ML-DFT-r2SCAN gives KCu2TaS4 [Ama2] a binding energy per atom relative to free atoms (SOC included) of 4.5 eV/atom.

ML-DFT-r2SCAN gives Ga4SnB3Pt12 [Cmcm] a binding energy per atom relative to free atoms (SOC included) of 5.1 eV/atom.

ML-DFT-r2SCAN predicts that Co3Pt13 [Amm2] has a binding energy per atom relative to free atoms (SOC included) of 5.1 eV/atom.

ML-DFT-r2SCAN predicts that Ba2SbPdO6 [P4/mmm] has a binding energy per atom relative to free atoms (SOC included) of 4.8 eV/atom.

ML-DFT-r2SCAN predicts that Ti4Pt3Rh [C2/m] has a binding energy per atom relative to free atoms (SOC included) of 5.8 eV/atom.

ML-DFT-r2SCAN predicts that TaCo4SbPt3Pb [P21] has a binding energy per atom relative to free atoms (SOC included) of 4.8 eV/atom.

ML-DFT-r2SCAN gives LiLa7Fe16Sn8As8 [P4/nmm] a binding energy per atom relative to free atoms (SOC included) of 4.2 eV/atom.

ML-r2SCAN+rVV10 gives HgMnCl [P3m1] a binding energy per atom relative to free atoms (SOC included) of 2.5 eV/atom.

ML-DFT-r2SCAN gives NiIr2GeMn [P4/nmm] a binding energy per atom relative to free atoms (SOC included) of 5.1 eV/atom.

ML-DFT-r2SCAN gives Sr3Ag8Au [R3m] a binding energy per atom relative to free atoms (SOC included) of 2.9 eV/atom.

ML-DFT-r2SCAN gives AuSbS2 [R3m] a binding energy per atom relative to free atoms (SOC included) of 3.0 eV/atom.

ML-DFT-r2SCAN gives Mg2Ni2Sn [P4/mbm] a binding energy per atom relative to free atoms (SOC included) of 3.3 eV/atom.

ML-DFT-r2SCAN predicts that Na3Sn3Zn [Cmcm] has a binding energy per atom relative to free atoms (SOC included) of 2.2 eV/atom.

ML-DFT-r2SCAN predicts that VFeRuSr [Pmmm] has a binding energy per atom relative to free atoms (SOC included) of 4.3 eV/atom.

ML-r2SCAN+rVV10 predicts that NH4Mg(HPO4)F [Pnma] has a binding energy per atom relative to free atoms (SOC included) of 4.4 eV/atom.

ML-DFT-r2SCAN predicts that Yb2C2O7 [Fd-3m] has a binding energy per atom relative to free atoms (SOC included) of 6.1 eV/atom.